# Estimates from a network trained on simulations for real and hypothetical materials

Calculations on an amorphous SiO2/HfO2 gate stack with 75% La–25% Sc oxide dipole layer with ML-r2SCAN meta-GGA (remark: a learned potential made the glass; this method failed a lab check; the HfO2 is largely crystalline) yield a ΔVt of -0.540 V.

With ML-r²SCAN+rVV10, we obtain for LaYPTe (space group R3m, no. 160) an ωp of 3.50 eV.